Estimates, from a fitted model

For each compound: ML-estimated fundamental band gap [electronvolts]; ML-estimated tensile modulus [gigapascals]; ML-estimated Debye temperature θ_D [kelvin]
La3P0.2As0.8S5Br2 is 2.8 54 240
CuAl0.1In0.9Se2 is 1.1 60 230
TlMn0.8Ti0.2Cl3 is 2.8 29.9 180
In0.03B0.97As0.9P0.1 is 1.8 262 630
Rb4 Sb2 Zn1 is 1.4 14.6 130
Hf1 O1 Se1 is 2.5 142 310
BiSCl0.98I0.02 [Pnma, orthorhombic] is 1.9 36.5 170
Co0.98Cd0.02Ta2O5.85N0.1 is 3.1 224 460